* LiHfGeTaO6 in R3m: ML-r2SCAN m$_{e}$* 1.3 m_e
* LiCeF$_{5}$ in I4$_{1}$/a: ML-r2SCAN m$_{e}$* 48 m_e
* AgIn$_{5}$Se$_{8}$ in Pm: ML-r2SCAN m$_{e}$* 0.14 m_e
* Ba$_{3}$SrTi$_{4}$O$_{12}$ in I4mm: ML-r2SCAN+rVV10, without spin-orbit coupling, over all directions m$_{e}$* 0.7 m_e
* Mg$_{2}$Cd$_{2}$Te$_{3}$Se in Cm: ML-r2SCAN+rVV10 m$_{e}$* 0.17 m_e
* Rb3LiF4 in R-3c: ML-r2SCAN m$_{e}$* 0.5 m_e
* Li$_{6}$Nb$_{2}$Pb$_{9}$Se$_{6}$S$_{8}$O$_{3}$ in P2$_{1}$/c: ML-r2SCAN+rVV10 m$_{e}$* 0.7 m_e
* SrSn(PO4)2 in C2/m: ML-r2SCAN m$_{e}$* 0.6 m_e